Output of a DFT surrogate for possibly hypothetical materials (not simulated directly)

monolayer WSi2N4 on Hf(10-10); ML-r²SCAN+rVV10 with HSE06 band edges (remark: this method failed a lab check); electron Schottky barrier: 0.28 eV
1L-α-In2Se3 (octahedral In down)/1T-TaSe2; ML-r²SCAN+rVV10 with HSE06 band edges (remark: this method failed a lab check); electron Schottky barrier: -0.13 eV
1L-BiOI/NiSi2(110); ML-r²SCAN+rVV10 with HSE06 band edges (remark: this method failed a lab check); electron Schottky barrier: -0.22 eV
1L-MoS2/TiSe2; ML-r²SCAN+rVV10 with HSE06 band edges (remark: this method failed a lab check); electron Schottky barrier: 1.24 eV